According to ML-HSE06, a (001) slab of sodium tungstate (Na2WO4) (Pnma) (from the bulk band edges) has an ionization potential (IP) of 7.83 eV.
According to ML-HSE06, a (100) slab of bismuth antimonate (BiSbO4) (C2/c) (from the bulk band edges) has an ionization potential (IP) of 6.26 eV.
At the ML-r²SCAN level, a (110) slab of Sr2NpO3N (Cmcm) (from the bulk band edges) shows an ionization potential (IP) of 2.97 eV.
According to ML-HSE06, a (10-14) slab of yttrium sulfide (Y2S3) (R-3) (from the bulk band edges) has an ionization potential (IP) of 6.27 eV.
According to ML-HSE06, the (100) surface of Na2F2·8H2O (C2/c) (from the bulk band edges) has an ionization potential (IP) of 7.37 eV.
At the ML-HSE06 level, a (03-32) slab of strontium vanadium oxide SrV4O9 (P321) (from the bulk band edges) shows an ionization potential (IP) of 6.83 eV.
At the ML-HSE06 level, a (11-20) slab of iron carbodiimide (FeCN2) (R-3m) (from the bulk band edges) shows an ionization potential (IP) of 5.38 eV.
According to ML-r²SCAN, a (011) slab of scandium vanadate (ScVO4) (Cmcm) (from the bulk band edges) has an ionization potential (IP) of 8.48 eV.